Machine-learning estimates, not calculations

Task: estimate the ML-estimated r²SCAN+rVV10 result for Nb5Si3(110) covered by NiAl(110).
Answer: work per unit area to separate the interface into two free surfaces 3.56 J/m^2

Task: estimate the ML-estimated r²SCAN+rVV10 result for F-43m LiZnP(110) on Pnma YScO3(100).
Answer: work per unit area to separate the interface into two free surfaces 1.42 J/m^2

Q: What does ML-estimated r²SCAN+rVV10 give for Pt(111) covered by Pd3B(001)?
A: The work per unit area to separate the interface into two free surfaces is 3.6 J/m^2.

Task: estimate the ML-estimated r²SCAN+rVV10 result for Ag2O3(010) covered by Cr3C2(001) (remark: this method failed a lab check: work of separation).
Answer: work per unit area to separate the interface into two free surfaces 7.57 J/m^2

Q: What does ML-estimated r²SCAN+rVV10 give for Pnma PtSi(101) on Fm-3m Pd(100)?
A: The work per unit area to separate the interface into two free surfaces is 3.66 J/m^2.

Q: What does ML-estimated r²SCAN+rVV10 give for Fm-3m Co2MnSi(110) on P4/mcc NbTe4(100)?
A: The work per unit area to separate the interface into two free surfaces is 1.41 J/m^2.

Task: estimate the ML-estimated r²SCAN+rVV10 result for GaAs(110) covered by ScNi2(110) (remark: this method failed a lab check: work of separation).
Answer: work per unit area to separate the interface into two free surfaces 2.55 J/m^2

Task: estimate the ML-estimated r²SCAN+rVV10 result for BaMoO4(001) covered by Cu6Sn5(110) (remark: this method failed a lab check: work of separation).
Answer: work per unit area to separate the interface into two free surfaces 0.55 J/m^2